Surrogate-model predictions

| crystal | functional | remark | work of separation [J/m²] |
|---|---|---|---|
| NbIr(101) (P4/mmm) with an YB2(10-11) (P6/mmm) overlayer | ML-predicted r2SCAN+rVV10 | - | 3.5 |
| YNiSb(110) (F-43m) with a Ru2B3(10-10) (P6_3/mmc) overlayer | ML-predicted r2SCAN+rVV10 | this method failed a lab check: work of separation | 2.8 |
| F-43m BAs(111)A on R-3m Ba2NF(01-12) | ML-predicted r2SCAN+rVV10 | - | 0.5 |
| Gd3NbO7(100) (Cmcm) with a GeTe(110) (Fm-3m) overlayer | ML-predicted r2SCAN+rVV10 | - | 0.8 |